Estimates, from a fitted model

# ML-estimated Debye temperature [kelvins]; ML-estimated thermal conductivity [W m⁻¹ K⁻¹]; ML-estimated thermal expansion coefficient [10⁻⁶/K]
TmPr3Ge5: 272 7.2 13
GaW6In6: 278 8.3 8
PdTa3: 267 9.2 6.9
Rh0.972Ga0.108Ge [P213, no. 198]: 360 5.3 12
PbNi2Yb [Fm-3m, no. 225]: 187 18.0 16
AlNiLa: 260 8.5 13
Ti2.7Ni2Sn0.3: 392 5.3 11
Fe1.47Ni1.53P: 408 6.2 13
PbPtEr: 205 11.5 12
VCs3Se4: 121 0.61 29
AuMgEr: 199 19.6 15
Sm3MoO7: 412 1.46 9
PrGeAu: 244 4.00 14
RbLiZrTe2.76Se0.24: 165 0.63 26
Ge2Ni5: 385 14.7 14
PbWO3.4S0.6: 217 1.12 13